## CuPN₂(100) covered by ScNbO₄(110)
ML-r2SCAN+rVV10 results
remark: this method failed a lab check
work per unit area to separate the interface into two free surfaces: 1.54 J/m²

## ZnGa₂S₄(100) covered by LiBr(100)
ML-r2SCAN+rVV10 results
remark: this method failed a lab check
work per unit area to separate the interface into two free surfaces: 0.15 J/m²

## I4/mcm TiSb2(112) on P21/c LaVO4(010)
ML-r2SCAN+rVV10 results
remark: this method failed a lab check
work per unit area to separate the interface into two free surfaces: 0.88 J/m²

## Y₃TaO₇(100) covered by Hf₃Ge₂(110)
ML-r2SCAN+rVV10 results
remark: this method failed a lab check
work per unit area to separate the interface into two free surfaces: 2.08 J/m²

## tetragonal PbTiO₃(100) covered by CoSi(110)
ML-r2SCAN+rVV10 results
remark: this method failed a lab check
work per unit area to separate the interface into two free surfaces: 1.27 J/m²

## C2/m Pt3Si(110) on Fm-3m TiC(100)
ML-r2SCAN+rVV10 results
remark: this method failed a lab check
work per unit area to separate the interface into two free surfaces: 2.85 J/m²

## YbHg(110) covered by MoN(101̄0)
ML-r2SCAN+rVV10 results
remark: this method failed a lab check
work per unit area to separate the interface into two free surfaces: 2.52 J/m²

## Pnma NiSi(011) on F-43m BAs(110)
ML-r2SCAN+rVV10 results
remark: this method failed a lab check
work per unit area to separate the interface into two free surfaces: 1.93 J/m²

## BaSe(100) covered by SnSe₂(0001)
ML-r2SCAN+rVV10 results
remark: this method failed a lab check
work per unit area to separate the interface into two free surfaces: 0.35 J/m²

## CaAgAs(101̄0) covered by NdMg₂(110)
ML-r2SCAN+rVV10 results
remark: this method failed a lab check
work per unit area to separate the interface into two free surfaces: 2.08 J/m²

## Si(100) covered by monoclinic HfZrO₄(001) [ferroelectric hafnia (100)]
ML-r2SCAN+rVV10 results
remark: this method failed a lab check
work per unit area to separate the interface into two free surfaces: 1.48 J/m²

## SiC(100) [F4̄3m] covered by ScAl₃(100)
ML-r2SCAN+rVV10 results
remark: this method failed a lab check
work per unit area to separate the interface into two free surfaces: 4.34 J/m²

## F-43m CdS(110) on Pnma TiSi(210)
ML-r2SCAN+rVV10 results
remark: this method failed a lab check
work per unit area to separate the interface into two free surfaces: 1.12 J/m²

## CoAl(110) covered by Ni₃Sn₄(100)
ML-r2SCAN+rVV10 results
remark: this method failed a lab check
work per unit area to separate the interface into two free surfaces: 2.98 J/m²

## ZnCN₂(110) covered by SrTa₄O₁₁(101̄2)
ML-r2SCAN+rVV10 results
remark: this method failed a lab check
work per unit area to separate the interface into two free surfaces: 1.04 J/m²

## BAsO₄(100) covered by Bi₂O₂Se(103)
ML-r2SCAN+rVV10 results
remark: this method failed a lab check
work per unit area to separate the interface into two free surfaces: 0.40 J/m²

## P42/nmc ZrO2(100) on Fm-3m Na2O(110)
ML-r2SCAN+rVV10 results
remark: this method failed a lab check
work per unit area to separate the interface into two free surfaces: 2.10 J/m²

## PrOBr(001) covered by Au(100)
ML-r2SCAN+rVV10 results
remark: this method failed a lab check
work per unit area to separate the interface into two free surfaces: 0.41 J/m²

## P63/mmc Cr2AlC(0001) on Fm-3m Co(111)
ML-r2SCAN+rVV10 results
remark: this method failed a lab check
work per unit area to separate the interface into two free surfaces: 5.37 J/m²

## Cs₂TeCl₆(100) covered by BiOI(001)
ML-r2SCAN+rVV10 results
remark: this method failed a lab check
work per unit area to separate the interface into two free surfaces: 0.16 J/m²

## Rb₂SnCl₆(111) covered by ZrTe(101̄1)
ML-r2SCAN+rVV10 results
remark: this method failed a lab check
work per unit area to separate the interface into two free surfaces: 1.61 J/m²

## Ca₂SiO₄(100) covered by Ni₃Se₂(101̄1)
ML-r2SCAN+rVV10 results
remark: this method failed a lab check
work per unit area to separate the interface into two free surfaces: 0.61 J/m²

## Pna21 ZnGeN2(010) on C2/m Ga2O3(100)
ML-r2SCAN+rVV10 results
remark: this method failed a lab check
work per unit area to separate the interface into two free surfaces: 1.75 J/m²

## TiAl₃(112) covered by ZrS₃(001)
ML-r2SCAN+rVV10 results
remark: this method failed a lab check
work per unit area to separate the interface into two free surfaces: 1.56 J/m²